# Machine-learning estimates for possibly hypothetical materials

With ML-r2SCAN+rVV10, we obtain for cubic Li₂S(111) on a hexagonal GaS(0001) substrate (remark: this method failed a lab check) an interface separation energy of 0.24 J/m2.
With ML-r2SCAN+rVV10, we obtain for hexagonal LaGa₂(101̄2) on a monoclinic As₂Te₃(001) substrate (remark: this method failed a lab check) an interface separation energy of 2.03 J/m2.
With ML-r2SCAN+rVV10, we obtain for F-43m ZnS(110) on Cm InGa3N4(010) [wurtzite (11-20)] (remark: this method failed a lab check) an interface separation energy of 0.89 J/m2.
With ML-r2SCAN+rVV10, we obtain for stannite-type Cu₂CdSnTe₄(001) on a hexagonal Co(101̄0) substrate (remark: this method failed a lab check) an interface separation energy of 1.94 J/m2.
With ML-r2SCAN+rVV10, we obtain for cubic SrS(100) on an InSe(0001) [P6₃/mmc] substrate (remark: this method failed a lab check) an interface separation energy of 0.29 J/m2.
Calculations on cubic CuCl(100) on a cubic C(110) substrate with ML-r2SCAN+rVV10 (remark: this method failed a lab check) yield an interface separation energy of 1.66 J/m2.
With ML-r2SCAN+rVV10, we obtain for monoclinic NbAs₂(001) on a cubic BeS(100) substrate, coincidence cell 2 (remark: this method failed a lab check) an interface separation energy of 1.57 J/m2.
With ML-r2SCAN+rVV10, we obtain for P-6m2 TaN(11-20) on R-3m Ba2NF(10-14) (remark: this method failed a lab check) an interface separation energy of 2.36 J/m2.
Calculations on Pbam Ru5Si3(110) on R-3m YOF(0001) with ML-r2SCAN+rVV10 (remark: this method failed a lab check) yield an interface separation energy of 0.58 J/m2.
Calculations on Fd-3m Si(110) on R-3m RbDyO2(10-14) with ML-r2SCAN+rVV10 (remark: this method failed a lab check) yield an interface separation energy of 1.12 J/m2.
With ML-r2SCAN+rVV10, we obtain for cubic FeCo(110) on a tetragonal TaO₂(100) substrate (remark: this method failed a lab check) an interface separation energy of 2.17 J/m2.
With ML-r2SCAN+rVV10, we obtain for hexagonal NbN(101̄2) on a cubic ScN(100) substrate (remark: this method failed a lab check) an interface separation energy of 2.73 J/m2.
With ML-r2SCAN+rVV10, we obtain for full-Heusler Co₂FeAl(100) on a monoclinic NbAs₂(001) substrate, coincidence cell 3 (remark: this method failed a lab check) an interface separation energy of 4.08 J/m2.
With ML-r2SCAN+rVV10, we obtain for rhombohedral CuAlO₂(011̄2) on an orthorhombic SiSe₂(110) substrate, coincidence cell 2 (remark: this method failed a lab check) an interface separation energy of 0.31 J/m2.
Calculations on rhombohedral PdCoO₂(011̄2) on a rhombohedral RbPrSe₂(101̄4) substrate, coincidence cell 2 with ML-r2SCAN+rVV10 (remark: this method failed a lab check) yield an interface separation energy of 0.91 J/m2.
With ML-r2SCAN+rVV10, we obtain for tetragonal InGaSb₂(100) [zincblende (110)] on a SiO₂(101) [P4₁2₁2] substrate (remark: this method failed a lab check) an interface separation energy of 1.44 J/m2.
With ML-r2SCAN+rVV10, we obtain for cubic Mo₃Si(100) on a triclinic HfZrO₄(001) [baddeleyite (001)] substrate (remark: this method failed a lab check) an interface separation energy of 2.19 J/m2.
With ML-r2SCAN+rVV10, we obtain for Pnma NiGe(001) on Im-3 IrP3(110) (remark: this method failed a lab check) an interface separation energy of 2.32 J/m2.
With ML-r2SCAN+rVV10, we obtain for P4mm BaTiO3(110) on P-62m Pd2Si(10-10) (remark: this method failed a lab check) an interface separation energy of 1.47 J/m2.
Calculations on cubic GaSb(110) on a cubic ZrRh₃(100) substrate with ML-r2SCAN+rVV10 (remark: this method failed a lab check) yield an interface separation energy of 3.10 J/m2.
Calculations on Pm-3m TaIr3(110) on P63/mmc V2AlC(0001) with ML-r2SCAN+rVV10 (remark: this method failed a lab check) yield an interface separation energy of 5.85 J/m2.
With ML-r2SCAN+rVV10, we obtain for cubic LiBr(110) on an orthorhombic PtF₄(110) substrate (remark: this method failed a lab check) an interface separation energy of 1.08 J/m2.
Calculations on R-3m CaCN2(11-20) on P63/mmc BaAgSb(11-20) with ML-r2SCAN+rVV10 (remark: this method failed a lab check) yield an interface separation energy of 0.67 J/m2.
Calculations on orthorhombic BaPd(010) on a trigonal BaMg₂As₂(0001) substrate with ML-r2SCAN+rVV10 (remark: this method failed a lab check) yield an interface separation energy of 0.86 J/m2.